ML estimates for known or invented materials

ML-r2SCAN with HSE06 band edges run on YB2 deposited on In2AsP(001) (remark: this method failed a lab check) finished: n-type SBH = -0.20 eV
ML-r2SCAN, quasi-harmonic to first order run on Y2Pt3Ge5 [Cmc21] finished: average linear CTE at 300 K (r2SCAN) = 11.7 10⁻⁶/K
ML-r2SCAN, from the Fermi surface run on Ir1 Ru4 Sc1 Si1 Ta1 [P4/mmm, No. 123] finished: ⟨ħω_p⟩ = 3.34 eV
ML-r²SCAN run on Mn8 N1 [I4/mmm, No. 139], (101) surface plane finished: vacuum work function = 3.83 eV
ML-r²SCAN run on γ-Ni, dilute Mg dopant finished: enthalpy of solution from the pure element = -0.01 eV
ML-r²SCAN run on As1 Mo4 O19 Rb5 W1 [P-1, No. 2] finished: ΔE_f = -2.18 eV atom⁻¹
ML-r2SCAN+U+rVV10 run on Ag1 Cl6 Rb2 Ti1 [P-1, No. 2] finished: hole effective mass = 5.1 m₀
ML-r²SCAN run on Ge4 O9 Ra1 [Pna21, No. 33] finished: rigidity modulus = 45.9 GPa
ML-r2SCAN+rVV10 run on Y3Mn5Fe2Te4 [P-6m2], (0001) surface finished: vacuum work function = 4.30 eV
ML-r2SCAN+rVV10 with HSE06 band edges run on graphite–monolayer phosphorene interface (remark: this method failed a lab check) finished: n-type SBH = 0.74 eV
ML-r2SCAN+rVV10 run on Cu3BSe4 [I-42m] finished: predicted VBM–CBM gap = 0.00 eV
ML-r2SCAN+rVV10 with HSE06 band edges run on Immm CsO(011) on Fd-3m Ge(110), fit 2 finished: VBO (CsO relative to Ge) = -0.70 eV